- tetragonal HfNb2VC3N (P4/mmm): ML-DFT (r2SCAN) predicted band-gap energy 0.00 eV
- LiZnInAsP (Pmm2), P vacancy, in the growth that favours it most: ML-r2SCAN with HSE06 band edges (remark: further charges may be stable) formation energy with the Fermi level at midgap 1.67 eV
- PbS(100) [Fm-3m] on top of MgTa2O6(100) [P42/mnm]: ML-r2SCAN+rVV10 with HSE06 band edges barrier height for holes going from the film to the substrate 3.90 eV
- trigonal GePt11C12 (P3m1): ML-HSE06+D3 ΔE_f 0.16 eV atom⁻¹